Surrogate-model predictions

Calculations on I4/mcm Ta5Si3(110) on Pm-3m Pd3Sn(110) with surrogate r2SCAN+rVV10 yield a work of interfacial separation of 4 J/m^2.
With surrogate r2SCAN+rVV10, we obtain for a film of Pm-3m praseodymium hexaboride (111) on Fm-3m aluminum(100) a work of interfacial separation of 1.4 J/m^2.
With surrogate r2SCAN+rVV10, we obtain for a film of P-6m2 indium monoselenide (0001) on P63/mmc potassium antimonide (10-10) a work of interfacial separation of 0.3 J/m^2.
With surrogate r2SCAN+rVV10, we obtain for a film of P4/mbm Mo3B2(110) on P42/mnm titanium dioxide (110) (remark: this method failed a lab check: work of separation) a work of interfacial separation of 2.4 J/m^2.
With surrogate r2SCAN+rVV10, we obtain for gold(001) in contact with rock salt-structured scandium nitride (001) (remark: this method failed its lab check) a work of separation (WoS) of 1.4 J/m^2.
With surrogate r2SCAN+rVV10, we obtain for a film of Imma BaAg2(011) on Cmce LaOS(110) (remark: this method failed a lab check: work of separation) a work of interfacial separation of 1.8 J/m^2.
Calculations on a film of P-31c Ti3O(0001) on P4/mmm CuAu(101) with surrogate r2SCAN+rVV10 yield a work of interfacial separation of 4.1 J/m^2.
Calculations on iridium(001) in contact with scheelite-structured barium tungstate (101) with surrogate r2SCAN+rVV10 (remark: this method failed a lab check: a work of adhesion's change between two substrates) yield a work of separation (WoS) of 0.8 J/m^2.